Within ML-DFT-r2SCAN, neutral v_Ru in vanadium ruthenium phosphide (V15RuP64) (C2, no. 5) (Ru-rich limit) is found to have an energy of formation of 2.98 eV.
Within ML-r²SCAN+rVV10, the Nb3Sn(100)/Ba2ZnN2(001) interface (remark: this method failed a lab check) is found to have a work of interfacial separation of 2.04 J/m².
Within ML-DFT-r2SCAN, the interface between C3Al and amorphous HfSiO4 (remark: a learned potential made the glass; this method failed a lab check) is found to have an effective work function of the metal on the dielectric of 4.10 eV.
lithium zirconium sulfide (Li2Zr7S9) (P3m1, no. 156) was studied in ML-DFT-PBEsol, where its bulk modulus B0 equals 102 GPa.
CsS(011) with a CdF2(111) overlayer was studied in ML-r²SCAN+rVV10 with HSE06 band edges, where its valence-band edge of CdF2 above that of CsS equals -4.85 eV.
RbMgSc2Ge2P5 (Pc, no. 7) was studied in ML-r²SCAN+rVV10, where its formation energy from the elements equals -0.79 eV per atom.
Neutral V_O in C14H13NO (Pc, no. 7) (O-rich limit) was studied in ML-DFT-r2SCAN, where its energy of formation equals 3.34 eV.
C12H18N8O2 (P-1, no. 2) was studied in ML-r²SCAN+rVV10, where its estimated Eg equals 3.40 eV.
Within ML-DFT-r2SCAN, Ca2SeO5 (C2/c, no. 15) is found to have a high-frequency relative permittivity of 3.44.
The (0001) surface of titanium tin telluride (Ti4SnTe8) (R-3m, no. 166) was studied in ML-RPBE, where its HCOO adsorption energy (RPBE) equals -0.68 eV.
Within ML-r²SCAN+U, K5NaCe2(SO4)6 (C2/m, no. 12) (remark: without LO-TO splitting) is found to have a maximum zone-center phonon frequency (no LO-TO splitting) of 1250 cm⁻¹.
Within ML-DFT-r2SCAN, FeGeNS (Pca21) (at 300 K) is found to have a lattice thermal conductivity κ_pure of isotopically pure material of 10.6 W m-1 K-1.
the interface between crystalline HfYN2 and amorphous Al2O3 was studied in ML-DFT-r2SCAN (remark: a learned potential made the glass), where its work of separation W_sep without relaxation equals 1.72 J/m².
Within ML-r²SCAN+rVV10, CaNiSi2S6 (P1, no. 1) is found to have an elastic shear modulus of 19.5 GPa.
aluminum zinc tin fluoride (AlZn4SnF14) (I4/m, no. 87) was studied in ML-DFT-HSE06, where its high-frequency relative permittivity equals 2.35.
Within ML-DFT-r2SCAN, La12TbLuIn2Fe3 (Immm, no. 71) is found to have a bulk modulus B0 of 34.9 GPa.
Within ML-r²SCAN with HSE06 band edges, RuGa on Ga2AsP(001) (remark: this method failed a lab check) is found to have an electron Schottky barrier of 1.19 eV.
Within ML-DFT-r2SCAN, lutetium manganese germanide (LuMn6Ge6) (P6/mmm, no. 191) is found to have an estimated Eg of 0.00 eV.
Within ML-r²SCAN+rVV10 with HSE06 band edges, P_Se in barium gold selenide (BaAu2Se2) (I41/amd, no. 141) (at the allowed chemical potentials that minimize its formation energy) (remark: further charges may be stable) is found to have a formation energy ΔEf with the Fermi level at the center of the bandgap of 2.41 eV.
Ca9P2Se6 (Cmcm, no. 63) was studied in ML-DFT-r2SCAN, where its estimated Eg equals 1.39 eV.
Within ML-DFT-HSE06, scandium gallium oxide (Sc3Ga5O12) (P-1, no. 2) is found to have an estimated Eg of 5.16 eV.
Within ML-DFT-r2SCAN, barium magnesium tungsten oxide (BaMgWO5) (P-1, no. 2) is found to have an effective mass of electrons of 2.26 m0.
The (11-20) surface of PF3 (R3m, no. 160) was studied in ML-DFT-r2SCAN, where its ionisation energy equals 7.90 eV.
Within ML-r²SCAN+rVV10 with HSE06 band edges, Pd(100)/monolayer ZrNCl (remark: this method failed a lab check) is found to have an electron Schottky barrier of 0.20 eV.